Surrogate-model predictions

Within estimated r²SCAN+rVV10, a film of AlB₂ (101̄1) [P6/mmm] on TiRu (100) [Pm3̄m] is found to have a work of separation (WoS) of 4.28 J/m^2. Within estimated r²SCAN+rVV10, I4/mcm W2B(101) on Pnma IrGe(001) is found to have a work of separation (WoS) of 4.25 J/m^2. P63/mmc Zr(10-10) on P63/mmc Tm(10-11) was studied in estimated r²SCAN+rVV10, where its work of separation (WoS) equals 2.75 J/m^2. a film of TaC (100) [Fm3̄m] on TiSi (210) [Pnma] was studied in estimated r²SCAN+rVV10, where its work of separation (WoS) equals 1.84 J/m^2.